ML-r2SCAN+rVV10 gives the 1L GeS/Sn(100) interface a W$_{ad}$ (unrelaxed) of 0.47 J/m^2. ML-r2SCAN+rVV10 gives the 1L SnS$_{2}$/Cd(0001) interface a W$_{ad}$ (unrelaxed) of 0.55 J/m^2. ML-r2SCAN+rVV10 predicts that monolayer phosphorene on Al(100) has a W$_{ad}$ (unrelaxed) of 0.70 J/m^2. ML-r2SCAN+rVV10 gives the 1L α-In$_{2}$Se$_{3}$ (octahedral In down)/Bi(0001) interface a W$_{ad}$ (unrelaxed) of 0.35 J/m^2. ML-r2SCAN+rVV10 predicts that the 1L SnO/Al(111) interface has a W$_{ad}$ (unrelaxed) of 0.46 J/m^2. ML-r2SCAN+rVV10 gives the 1L PtSe$_{2}$/Re(0001) interface a W$_{ad}$ (unrelaxed) of 1.74 J/m^2. ML-r2SCAN+rVV10 predicts that monolayer BiOBr on Al(100) has a W$_{ad}$ (unrelaxed) of 0.26 J/m^2. ML-r2SCAN+rVV10 gives monolayer MoSe2 on Hf(0001) a W$_{ad}$ (unrelaxed) of 2.11 J/m^2.